| crystal | method | remark | ΔVth [V] |
|---|---|---|---|
| amorphous SiO2/HfO2 interface modified by an oxide layer of 75 at.% Rb and 25 at.% Nb on a cation basis | ML-r2SCAN | a learned potential made the glass; this method failed a lab check; the HfO2 is largely crystalline | -1.65 |
| amorphous SiO2/HfO2 with an oxide layer of 50% Mg and 50% Y, at 3.6×10¹⁴ cations/cm² | ML-r2SCAN | a learned potential made the glass; this method failed a lab check; the HfO2 is largely crystalline | -0.37 |
| amorphous SiO2/HfO2 interface modified by an oxide layer of 50 at.% P and 50 at.% Sr on a cation basis | ML-r2SCAN | a learned potential made the glass; this method failed a lab check; the HfO2 is largely crystalline | -0.69 |
| amorphous SiO2/HfO2 with an oxide layer of 75% Bi and 25% La | ML-r2SCAN | a learned potential made the glass; this method failed a lab check; the HfO2 is largely crystalline | -0.71 |
| amorphous SiO2/HfO2 interface modified by an oxide layer of 75 at.% B and 25 at.% Bi on a cation basis | ML-r2SCAN | a learned potential made the glass; this method failed a lab check; the HfO2 is largely crystalline | -0.45 |
| amorphous SiO2/HfO2 with an oxide layer of 75% La and 25% Mo | ML-r2SCAN | a learned potential made the glass; this method failed a lab check; the HfO2 is largely crystalline | -0.52 |
| amorphous SiO2/HfO2 interface modified by an oxide layer of 75 at.% Li and 25 at.% Ba on a cation basis | ML-r2SCAN | a learned potential made the glass; this method failed a lab check; the HfO2 is largely crystalline | -1.07 |
| amorphous SiO2/HfO2 interface modified by an oxide layer of 75 at.% Ce and 25 at.% Be on a cation basis | ML-r2SCAN | a learned potential made the glass; this method failed a lab check; the HfO2 is largely crystalline | -0.42 |
| amorphous SiO2/HfO2 with an oxide layer of 75% Ti and 25% Sr | ML-r2SCAN | a learned potential made the glass; this method failed a lab check; the HfO2 is largely crystalline | -0.39 |
| amorphous SiO2/HfO2 interface modified by an oxide layer of 75 at.% Nb and 25 at.% Na on a cation basis | ML-r2SCAN | a learned potential made the glass; this method failed a lab check; the HfO2 is largely crystalline | -0.65 |
| amorphous SiO2/HfO2 interface modified by an oxide layer of 50 at.% Ac and 50 at.% Yb on a cation basis | ML-r2SCAN | a learned potential made the glass; this method failed a lab check; the HfO2 is largely crystalline | -0.47 |
| amorphous SiO2/HfO2 with an oxide layer of 50% Ta and 50% Sr | ML-r2SCAN | a learned potential made the glass; this method failed a lab check; the HfO2 is largely crystalline | -0.66 |
| amorphous SiO2/HfO2 with an oxide layer of 50% Yb and 50% W | ML-r2SCAN | a learned potential made the glass; this method failed a lab check; the HfO2 is largely crystalline | -0.12 |
| amorphous SiO2/HfO2 interface modified by an oxide layer of 50 at.% Be and 50 at.% Sr on a cation basis | ML-r2SCAN | a learned potential made the glass; this method failed a lab check; the HfO2 is largely crystalline | -0.66 |
| amorphous SiO2/HfO2 with an oxide layer of 50% Dy and 50% Ti | ML-r2SCAN | a learned potential made the glass; this method failed a lab check; the HfO2 is largely crystalline | -0.19 |
| amorphous SiO2/HfO2 with an oxide layer of 50% Al and 50% Tm | ML-r2SCAN | a learned potential made the glass; this method failed a lab check; the HfO2 is largely crystalline | -0.09 |
| amorphous SiO2/HfO2 interface modified by an oxide layer of 75 at.% In and 25 at.% Ti on a cation basis | ML-r2SCAN | a learned potential made the glass; this method failed a lab check; the HfO2 is largely crystalline | -0.11 |
| amorphous SiO2/HfO2 interface modified by an oxide layer of 75 at.% La and 25 at.% Sm on a cation basis | ML-r2SCAN | a learned potential made the glass; this method failed a lab check; the HfO2 is largely crystalline | -0.61 |
| amorphous SiO2/HfO2 interface modified by an oxide layer of 50 at.% Nd and 50 at.% Li on a cation basis | ML-r2SCAN | a learned potential made the glass; this method failed a lab check; the HfO2 is largely crystalline | -0.75 |
| amorphous SiO2/HfO2 with an oxide layer of 50% Sn and 50% Sr | ML-r2SCAN | a learned potential made the glass; this method failed a lab check; the HfO2 is largely crystalline | -0.63 |
| amorphous SiO2/HfO2 with an oxide layer of Ho, at 10.9×10¹⁴ cations/cm² | ML-r2SCAN | a learned potential made the glass; this method failed a lab check; the HfO2 is largely crystalline | -0.34 |
| amorphous SiO2/HfO2 interface modified by an oxide layer of 75 at.% Te and 25 at.% Sr on a cation basis | ML-r2SCAN | a learned potential made the glass; this method failed a lab check; the HfO2 is largely crystalline | -0.89 |
| amorphous SiO2/HfO2 interface modified by an oxide layer of 75 at.% Ac and 25 at.% Mo on a cation basis | ML-r2SCAN | a learned potential made the glass; this method failed a lab check; the HfO2 is largely crystalline | -0.53 |
| amorphous SiO2/HfO2 interface modified by an oxide layer of 75 at.% Sr and 25 at.% Sm on a cation basis | ML-r2SCAN | a learned potential made the glass; this method failed a lab check; the HfO2 is largely crystalline | -1.03 |
| amorphous SiO2/HfO2 interface modified by an oxide layer of 75 at.% Cs and 25 at.% Sr on a cation basis | ML-r2SCAN | a learned potential made the glass; this method failed a lab check; the HfO2 is largely crystalline | -2.06 |
| amorphous SiO2/HfO2 interface modified by an oxide layer of 75 at.% Al and 25 at.% Tl on a cation basis | ML-r2SCAN | a learned potential made the glass; this method failed a lab check; the HfO2 is largely crystalline | -0.31 |
| amorphous SiO2/HfO2 interface modified by an oxide layer of 75 at.% B and 25 at.% Po on a cation basis | ML-r2SCAN | a learned potential made the glass; this method failed a lab check; the HfO2 is largely crystalline | -0.76 |
| amorphous SiO2/HfO2 interface modified by an oxide layer of 75 at.% Ti and 25 at.% Zr on a cation basis | ML-r2SCAN | a learned potential made the glass; this method failed a lab check; the HfO2 is largely crystalline | -0.07 |
| amorphous SiO2/HfO2 with an oxide layer of 50% Ga and 50% Sn, at 10.9×10¹⁴ cations/cm² | ML-r2SCAN | a learned potential made the glass; this method failed a lab check; the HfO2 is largely crystalline | 0.04 |
| amorphous SiO2/HfO2 with an oxide layer of Y | ML-r2SCAN | a learned potential made the glass; this method failed a lab check; the HfO2 is largely crystalline | -0.39 |
| amorphous SiO2/HfO2 interface modified by an oxide layer of 50 at.% Lu and 50 at.% Sm on a cation basis | ML-r2SCAN | a learned potential made the glass; this method failed a lab check; the HfO2 is largely crystalline | -0.37 |